Wherever a method is named below, the value is a machine-learned estimate of what it would give, not a calculation or measurement. Some random noise has been added.

The trapping energy (energy released when the neutral cluster binds one more neutral interstitial) obtained with ML-predicted HSE06 for a vacant site bordered by two P in substitutional positions in silicon with interstitial W attached is 2.60 eV.
Note that the ML-predicted HSE06 neutral-state binding energy for a single Si vacancy in the first coordination shell of an extra Cu atom between lattice sites in Si (Fd-3m) is 3.51 eV.
Evaluating the binding energy (neutral pair relative to its separate neutral parts, positive if bound) for Mn at a site normally held by Ge and one Sb atom in place of a host Si atom side by side in SiGe (F-43m) with ML-predicted HSE06 gives 1.50 eV.
Evaluating the pairwise binding energy for the nearest-neighbour configuration of a single Co interstitial and a single N atom replacing Si in SiGe (remark: all defects neutral) with ML-predicted HSE06 gives 1.5 eV.
Based on ML-predicted HSE06, the incremental interstitial binding energy for a dopant-vacancy complex of composition S2V in silicon with the Ag_i defect attached (remark: all defects neutral) is estimated at about 3.7 eV.
When an interstitial F atom in the first coordination shell of Bi on a host lattice site in Ge is treated with ML-predicted HSE06, the complex binding energy (sum of the two neutral formation energies minus that of the neutral pair) is about 1.3 eV.
At the ML-predicted HSE06 level, the neutral-interstitial binding energy for interstitial Mo attached to a complex of one vacancy and one P on adjoining lattice sites in Ge is about 3.8 eV.
ML-predicted HSE06 pair binding energy (neutral charge states, negative if unbound) for SiGe, ordered as zinc blende (the real alloy is random) with a single Mn interstitial sitting right next to P on the Si sublattice: 0.4 eV.
The ML-predicted HSE06 data give the pair binding energy for the Pd-on-Ge substitution as a nearest neighbour of Pd substituting for Ge in SiGe (remark: all defects neutral) as about 0.45 eV.
According to ML-predicted HSE06, the stepwise interstitial binding energy for the Au_i defect attached to a vacancy with four Be on neighbouring lattice sites in Si (remark: all defects neutral) equals about 4.25 eV.
Q: What is the ML-predicted HSE06 cluster binding energy (isolated neutral vacancy and dopants minus the neutral cluster) for the vacancy-dopant cluster Sb3AsV in germanium? A: 5.9 eV.
The ML-predicted HSE06 result for the neutral-pair binding energy (positive when the pair is more stable than its separate neutral parts) of a defect pair in SiGe, ordered as zinc blende (the real alloy is random) with the F interstitial next to the Nb_i defect is 1.28 eV.
Density functional theory with ML-predicted HSE06 puts the interstitial binding energy (relative to the existing neutral cluster and a distant neutral interstitial, positive if bound) for one Cl atom in an interstitial position trapped by the vacancy-dopant cluster CV in Ge (Fd-3m) at 3.31 eV.
For the binding energy of the added interstitial of a dopant-vacancy complex of composition TeV in Ge with the Co_i defect attached (remark: all defects neutral), ML-predicted HSE06 yields 3.2 eV.
Question: For the 1NN complex of interstitial Hf with Ta occupying one Si site in SiGe, ordered as zinc blende (the real alloy is random), what is the complex binding energy (sum of the two neutral formation energies minus that of the neutral pair) in ML-predicted HSE06? Answer: 1.7 eV.
The entry for Mn substituting for Si paired with the Ba-on-Ge substitution at nearest-neighbour distance in SiGe records the ML-predicted HSE06 pair binding strength (energy by which the neutral pair lies below its separate neutral constituents) as 2.00 eV.
